# Values estimated by a neural network for materials that may not exist (not calculations)

CaO8PbU2 in R-3m / ML-r2SCAN shifted to the HSE06 gap + SOC / ordinary index n_o at 589 nm (E ⊥ c): 2.6
NaFeI3 in R-3 / ML-r2SCAN+U+rVV10 / predicted dE_g^dir/d ln V: 0.7 eV
H3O3Sc in P63/m / ML-HSE06 / predicted minimum direct energy gap: 5.8 eV
Al2CaPd2 in I4/mmm / ML-r2SCAN / lowest bare plasma energy over all polarisations: 5.0 eV